Output of a DFT surrogate (not calculations)

TiNi3Ga2 (P4/mmm) by ML-r²SCAN → interband ε2 (1.5 eV) 15.4
ZrCrAl2 (Pnma) by ML-r²SCAN → interband ε2 (1.5 eV) 27.7